Surrogate-model predictions

| Formula | Functional | Remark | Work of separation [J/m²] |
|---|---|---|---|
| Ba2CaWO6 (101) (I4/m)/CuGaS2 (101) (I-42d) interface | ML-estimated r2SCAN+rVV10 | - | 0.9 |
| TmMg (110) (Pm-3m)/K (110) (Im-3m) interface | ML-estimated r2SCAN+rVV10 | - | 0.7 |
| Pt2Si (100) (I4/mmm)/AgGaSe2 (110) (I-42d) interface | ML-estimated r2SCAN+rVV10 | this method failed a lab check: work of separation | 1.3 |
| I4/m Nb5Te4(100) on Fm-3m Cu(100) | ML-estimated r2SCAN+rVV10 | - | 0.9 |
| K (111) (Im-3m)/Ge4As2Te7 (0001) (R-3m) interface | ML-estimated r2SCAN+rVV10 | this method failed a lab check: work of separation | 0.8 |
| Co (0001) (P6_3/mmc)/Ru (0001) (P6_3/mmc) interface | ML-estimated r2SCAN+rVV10 | - | 4.7 |
| NbGa3 (001) (I4/mmm)/Ir (110) (Fm-3m) interface | ML-estimated r2SCAN+rVV10 | - | 4.9 |
| YGe (111) (Cmcm)/Fe (110) (Im-3m) interface | ML-estimated r2SCAN+rVV10 | - | 2.9 |
| Mo3Ga (110) (Pm-3n)/NbGa3 (101) (I4/mmm) interface | ML-estimated r2SCAN+rVV10 | - | 4.5 |
| R-3m PdCoO2(01-12) on P-3m1 Ti2O(01-11) | ML-estimated r2SCAN+rVV10 | - | 3.5 |
| PtGe (101) (Pnma)/RbO (011) (Immm) interface | ML-estimated r2SCAN+rVV10 | this method failed a lab check: work of separation | 0.6 |
| Ru (0001) on top of Ta-ended Ta2B (001) (CuAl2 structure) | ML-estimated r2SCAN+rVV10 | this method has passed no lab check, and failed one on pairs that react | 5.9 |
| Sn (100) (I4_1/amd)/MgSb2O6 (001) (P4_2/mnm) interface | ML-estimated r2SCAN+rVV10 | this method failed a lab check: work of separation | 1.8 |
| Cu (111) (Fm-3m)/Fe4N (111) (Pm-3m) interface | ML-estimated r2SCAN+rVV10 | - | 3.5 |
| C (0001) (P6_3/mmc)/TaP (101) (I4_1md) interface | ML-estimated r2SCAN+rVV10 | - | 0.4 |
| WSi2 (110) (I4/mmm)/ScAl3 (110) (Pm-3m) interface | ML-estimated r2SCAN+rVV10 | - | 3 |